{"formula": "orthorhombic Al4Ca18Ga3La3Ni18", "sg": "#71", "xc": "ML-r²SCAN", "interband ε2 (3 eV)": 9}
{"formula": "monoclinic Cu4Mg3Y2", "sg": "#12", "xc": "ML-r²SCAN", "interband ε2 (3 eV)": 8}
{"formula": "monoclinic AsCo3Mg", "sg": "#12", "xc": "ML-r²SCAN", "interband ε2 (3 eV)": 12}
{"formula": "Zr3TiCo5Cu6", "sg": "R3", "xc": "ML-r²SCAN", "interband ε2 (3 eV)": 19}
{"formula": "B2AuAg3", "sg": "Cm", "xc": "ML-r²SCAN", "interband ε2 (3 eV)": 9}
{"formula": "rhombohedral Au8Ca3Pd", "sg": "#160", "xc": "ML-r²SCAN", "interband ε2 (3 eV)": 8}
{"formula": "orthorhombic Bi7PtSb12Sn10Ta3", "sg": "#62", "xc": "ML-r²SCAN", "interband ε2 (3 eV)": 19}
{"formula": "tetragonal CrMo4Ta3", "sg": "#123", "xc": "ML-r²SCAN", "interband ε2 (3 eV)": 22}
{"formula": "monoclinic Ag12Au9PdPt2", "sg": "#7", "xc": "ML-r²SCAN", "interband ε2 (3 eV)": 7.4}
{"formula": "tetragonal CLi2Rh2", "sg": "#123", "xc": "ML-r2SCAN+rVV10", "interband ε2 (3 eV)": 9}
{"formula": "MgRh6SiAs3", "sg": "P-6m2", "xc": "ML-r²SCAN", "interband ε2 (3 eV)": 15}
{"formula": "trigonal NRuSc", "sg": "#143", "xc": "ML-r²SCAN", "interband ε2 (3 eV)": 15}
{"formula": "rhombohedral BFe6SiSr2", "sg": "#166", "xc": "ML-r²SCAN", "interband ε2 (3 eV)": 11}
{"formula": "tetragonal Ca2Ge4MgZn3", "sg": "#115", "xc": "ML-r²SCAN", "interband ε2 (3 eV)": 22}
{"formula": "tetragonal CaSbSr3Te3", "sg": "#82", "xc": "ML-r2SCAN+rVV10", "interband ε2 (3 eV)": 2.4}
{"formula": "orthorhombic Hf3N2Y2Zr", "sg": "#51", "xc": "ML-r²SCAN", "interband ε2 (3 eV)": 11}